Learned estimates of DFT results for known or invented materials (not simulated directly):

Crystal & Symmetry & Method & Interconnect figure of merit ρλ [×10⁻¹⁶ Ω m²] \\
\hline
Rb2Zn2Cd2Ag3Au3 & P3 & ML-DFT (r2SCAN) & 20 \\
Pt$_3$Sn$_{12}$Ca$_2$Ba & Pm, monoclinic & ML-DFT (r2SCAN) & 26 \\
Sc$_3$Zr$_3$SbAs$_2$ & R$\bar{3}$, rhombohedral & ML-DFT (r2SCAN) & 30 \\
Hf2RhAg & P4/mmm & ML-DFT (r2SCAN) & 9 \\
SrCoIrB2 & I-4m2 & ML-DFT (r2SCAN) & 51 \\
PdMgSe$_4$ & P2/m, monoclinic & ML-r²SCAN+rVV10 & 50 \\
ReZr$_5$ & C2/m, monoclinic & ML-DFT (r2SCAN) & 12 \\
Rh$_5$Fe$_6$Mn$_3$Ca$_3$ & F$\bar{4}$3m, cubic & ML-DFT (r2SCAN) & 30 \\
Zr4Mn4Co4NiPd3 & F-43m & ML-DFT (r2SCAN) & 18 \\
HoZn2Ga7Ge & R-3 & ML-DFT (r2SCAN) & 15 \\
MnVHf$_2$ & P4/mmm, tetragonal & ML-DFT (r2SCAN) & 17 \\
Sr3Sn3In2 & Cmcm & ML-DFT (r2SCAN) & 55 \\
CuMnZr$_2$ & P4/mmm, tetragonal & ML-DFT (r2SCAN) & 11 \\
Au$_{13}$Po$_2$ & P$\bar{1}$, triclinic & ML-DFT (r2SCAN) & 20 \\
CoSc$_2$ & C2/m, monoclinic & ML-DFT (r2SCAN) & 30 \\
PtTiSr & P4/nmm, tetragonal & ML-DFT (r2SCAN) & 17 \\
BaIr3Si2 & P-3m1 & ML-DFT (r2SCAN) & 18 \\
Bi$_4$Ag$_3$S$_8$ & C2/m, monoclinic & ML-DFT (r2SCAN) & 39 \\
Hf3Fe3Ni6Ge7 & Pmm2 & ML-DFT (r2SCAN) & 37 \\
PtAg$_2$GaTi$_2$ & P$\bar{4}$m2, tetragonal & ML-DFT (r2SCAN) & 24 \\
LiZr6Zn7 & Fmmm & ML-DFT (r2SCAN) & 28 \\
Ir$_{11}$MoGa$_{12}$Ce$_2$ & I4/mmm, tetragonal & ML-DFT (r2SCAN) & 29 \\
Ag$_2$Y$_3$ & R$\bar{3}$m, rhombohedral & ML-r²SCAN+rVV10 & 21 \\
CaPd2SiBi & I4mm & ML-DFT (r2SCAN) & 14 \\